crystal	space group	case	method	activation barrier for hopping [eV]
Zn4EuO10B3	Cm	migration of the Zn vacancy, ion charge: 2, path: the easiest	ML-HSE06 on a learned potential's paths	0.7
Co7NiSn16	Fm-3m	Sn migration by the interstitial mechanism, path: the easiest	ML-r2SCAN on a learned potential's paths	0.8
Rb2Bi2Hf3S9F2	Cm	interstitial F diffusion, ion charge: -1, path: the easiest	ML-r2SCAN on a learned potential's paths	0.6
GaBi3	P-4m2	migration of the Bi vacancy, path: the easiest	ML-r2SCAN on a learned potential's paths	0.4
CoBa2SbSe6	C2/m	migration of the Se vacancy, ion charge: -2, path: the easiest	ML-HSE06 on a learned potential's paths	0.7
MgCd3Po4	P-43m	Po migration by the interstitial mechanism, path: the easiest	ML-r2SCAN+rVV10 on a learned potential's paths	0.2
PdNiF6	R-3	migration of the F vacancy, ion charge: -1, path: the easiest	ML-r2SCAN+U on a learned potential's paths	1.1
MoIn2S6	Aea2	migration of the S vacancy, ion charge: -2, path: the easiest	ML-HSE06 on a learned potential's paths	0.8
Ga7NbSb8	F-43m	migration of the Nb vacancy, ion charge: 1, path: the easiest	ML-HSE06 on a learned potential's paths	2.4
C40 titanium disilicide	-	interstitial Si diffusion, path: the easiest	ML-r2SCAN on a learned potential's paths	0.3
C7H11NO7	P21	migration of the C vacancy, ion charge: 1, path: the easiest	ML-r2SCAN on a learned potential's paths	1.0
Ca4Ta2O9	P3m1	O migration by the vacancy mechanism, charge: -2, path: the easiest	ML-HSE06 on a learned potential's paths	0.8
Al5La3O12 garnet	-	migration of the La vacancy, ion charge: 3, path: the easiest	ML-HSE06 on a learned potential's paths	2.7
sodium lanthanum oxide (NaLaO2)	I41/amd	migration of the La vacancy, ion charge: 2, path: the easiest	ML-r2SCAN on a learned potential's paths	2.1
Sr3Zr2O7	I4/mmm	Sr migration by the interstitial mechanism, charge: 2, path: the easiest	ML-HSE06 on a learned potential's paths	1.0
ordered In1.5Al0.5O3	R-3	migration of the O vacancy, ion charge: -2, path: the easiest	ML-HSE06 on a learned potential's paths	1.0
In7Ga10W3N23	Cc	In migration by the vacancy mechanism, charge: 3, path: the easiest	ML-HSE06 on a learned potential's paths	1.8
Pd7Ni	Fm-3m	migration of the Pd vacancy, path: the easiest	ML-r2SCAN on a learned potential's paths	0.8
NbOIBrCl	C2	migration of the Nb vacancy, ion charge: 2, path: the easiest	ML-r2SCAN on a learned potential's paths	1.5
SbInO3	Pna21	migration of the O vacancy, ion charge: -2, path: the easiest	ML-HSE06 on a learned potential's paths	0.6
MnGaSb6	C2/m	interstitial Sb diffusion, path: the easiest	ML-r2SCAN+rVV10 on a learned potential's paths	0.4
CaLaCu3SO10	P-1	La migration by the interstitial mechanism, charge: 4, path: the easiest	ML-r2SCAN on a learned potential's paths	1.7
Ru2Al2O7	Fd-3m	migration of the O vacancy, path: the easiest	ML-r2SCAN on a learned potential's paths	0.8
periclase (magnesium monoxide)	-	migration of the Mg vacancy, ion charge: 2, path: the easiest	ML-r2SCAN+U on a learned potential's paths	2.2
SrMgSi2O6	C2/c	Mg migration by the interstitial mechanism, charge: 2, path: the easiest	ML-r2SCAN on a learned potential's paths	1.1
WSc3N5	I-4m2	migration of the N vacancy, path: the easiest	ML-r2SCAN on a learned potential's paths	1.6
ScCuS2	P63/mmc	migration of the Sc vacancy, ion charge: 2, path: the easiest	ML-HSE06 on a learned potential's paths	1.2
SnBa4O6	R-3c	migration of the Ba vacancy, ion charge: 2, path: the easiest	ML-r2SCAN on a learned potential's paths	1.4
Ho2C2O7	C2/m	migration of the Ho vacancy, ion charge: 3, path: the easiest	ML-HSE06 on a learned potential's paths	1.8
strontium lutetium oxide (SrLu2O4)	Cmcm	interstitial O diffusion, ion charge: -2, path: the easiest	ML-r2SCAN on a learned potential's paths	0.4
CaLaO4B	Pnma	migration of the Ca vacancy, ion charge: 2, path: the easiest	ML-HSE06 on a learned potential's paths	1.4
Sb5Te15S3	R-3m	migration of the Sb vacancy, ion charge: 3, path: the easiest	ML-HSE06 on a learned potential's paths	1.3